Learned estimates of DFT results (not first-principles results):

compound	symmetry	functional	interband contribution to ε2 at 5 eV
Zr2CuGa3	No. 69	ML-r²SCAN	13.2
BaLa2MgRh	P4/mmm	ML-r²SCAN	4.11
La4AuAl3	P4/mmm	ML-r²SCAN	6.06
Zr5Ga3	I4/mcm	ML-r²SCAN	8.8
Zn7Al2	No. 164	ML-r²SCAN	1.48
Zr2TiZn16	No. 7	ML-r²SCAN	8.7
Al12In12CoNi8Ir3	No. 139	ML-r²SCAN	8.5
HfRh3Ga2	No. 164	ML-r²SCAN	12.2
Ni3Cu3Mg2	No. 47	ML-r²SCAN	5.92
Pd3Ag5	No. 139	ML-r²SCAN	4.40
LaMgPtAl	No. 36	ML-r²SCAN	7.09
CuRhMgGa	No. 216	ML-r²SCAN	7.06
CaYNi2Al4	Amm2	ML-r²SCAN	7.23
Ca2IrMn3Se4	No. 115	ML-r²SCAN	6.56
SrMgRh2N2	P-4m2	ML-r²SCAN	3.68
Ba2RhPt	No. 38	ML-r²SCAN	5.18
HfTaPdP	No. 160	ML-r²SCAN	10.0
MgCu4W3	No. 25	ML-r²SCAN	10.9
YTa2RhGa4	No. 166	ML-r²SCAN	10.5
CaPr4HfSi6Pd2Pt10	No. 115	ML-r²SCAN	8.37
LaIr2GeP	No. 107	ML-r²SCAN	10.2
Sm8Sn6Ge2IrRu3	No. 12	ML-r²SCAN	9.2
LaYCo2Sn2C	Cm	ML-r²SCAN	8.9
LaZr4Zn2	No. 136	ML-r²SCAN	6.43
Ba2RuAuN	No. 123	ML-r²SCAN	4.42
τ-Ni21Sn2B6	-	ML-r²SCAN	7.89
La3RhIr2Sn3	No. 189	ML-r²SCAN	10.1
Ta2Co6B	Fm-3m	ML-r²SCAN	10.9
Ni2RhAu4	No. 74	ML-r²SCAN	5.60
NiAl2Zn	No. 139	ML-r²SCAN	7.40
Ti22Au2N17	No. 160	ML-r²SCAN	7.73
Ba2AlZn2GaAu4	I-4m2	ML-r²SCAN	5.23